Q: What does ML-r2SCAN with HSE06's shift give for amorphous Hf43La34Mg23 oxide (remark: a learned potential made the glass; this method failed a lab check)?
A: The RI at 633 nm is 2.010.

Task: estimate the ML-r2SCAN with HSE06's shift result for non-crystalline 58.5SiO2-22Al2O3-19.5HfO2 (mol%) (remark: a learned potential made the glass; this method failed a lab check).
Answer: RI at 633 nm 1.631

Q: What does ML-r2SCAN with HSE06's shift give for non-crystalline 77.7TeO2-16TiO2-6.4Nb2O5 (mol%) (remark: a learned potential made the glass; this method failed a lab check)?
A: The RI at 633 nm is 2.216.

Q: What does ML-r2SCAN with HSE06's shift give for non-crystalline 64HfO2·24SiO2·12ZrO2 (remark: a learned potential made the glass; this method failed a lab check)?
A: The RI at 633 nm is 1.960.

Q: What does ML-r2SCAN with HSE06's shift give for non-crystalline Cu28Si72 (2.604 g/cc) (remark: a learned potential made the glass; this method failed a lab check)?
A: The RI at 633 nm is 3.74.

Task: estimate the ML-r2SCAN with HSE06's shift result for amorphous H47C18Si20Ti15 at 2.481 g/cm³ (remark: a learned potential made the glass; this method failed a lab check).
Answer: RI at 633 nm 2.85

Q: What does ML-r2SCAN with HSE06's shift give for amorphous In70Zn15Ga15 oxide (remark: a learned potential made the glass; this method failed a lab check)?
A: The RI at 633 nm is 2.114.

Q: What does ML-r2SCAN with HSE06's shift give for non-crystalline Al0.57B0.43O0.766N0.49 (remark: a learned potential made the glass; this method failed a lab check)?
A: The RI at 633 nm is 1.772.

Task: estimate the ML-r2SCAN with HSE06's shift result for amorphous Hf42Si40Ti18 oxide (remark: a learned potential made the glass; this method failed a lab check).
Answer: RI at 633 nm 1.872

Task: estimate the ML-r2SCAN with HSE06's shift result for non-crystalline 56.5SiO2-34.8SrO-8.7Al2O3 (mol%) (remark: a learned potential made the glass; this method failed a lab check).
Answer: RI at 633 nm 1.594

Q: What does ML-r2SCAN with HSE06's shift give for non-crystalline 46.5HfO2-14.5Al2O3-27.7SiO2-11.3Ta2O5 (mol%) (remark: a learned potential made the glass; this method failed a lab check)?
A: The RI at 633 nm is 1.871.

Q: What does ML-r2SCAN with HSE06's shift give for non-crystalline 42.9B2O3-41.4CaO-15.7SrO (mol%) (remark: a learned potential made the glass; this method failed a lab check)?
A: The RI at 633 nm is 1.639.

Task: estimate the ML-r2SCAN with HSE06's shift result for amorphous P40In22Si22W16 oxide (remark: a learned potential made the glass; this method failed a lab check).
Answer: RI at 633 nm 1.673

Q: What does ML-r2SCAN with HSE06's shift give for non-crystalline 91.9ZrO2·4.3Bi2O3·3.8Ta2O5 (remark: a learned potential made the glass; this method failed a lab check)?
A: The RI at 633 nm is 2.225.

Q: What does ML-r2SCAN with HSE06's shift give for non-crystalline 41.8Ta2O5-51.1ZrO2-7.1HfO2 (mol%) (remark: a learned potential made the glass; this method failed a lab check)?
A: The RI at 633 nm is 2.142.

Q: What does ML-r2SCAN with HSE06's shift give for amorphous Si84Ge9Al7 oxide (remark: a learned potential made the glass; this method failed a lab check)?
A: The RI at 633 nm is 1.479.